Machine-learning estimates, not calculations

We ran ML-predicted HSE06 on Y on Hf's site next to interstitial Be in HfO2 in Pca21 (remark: shallow levels aren't counted) and found that its -1/-3 level relative to the VBM is 5.58 eV.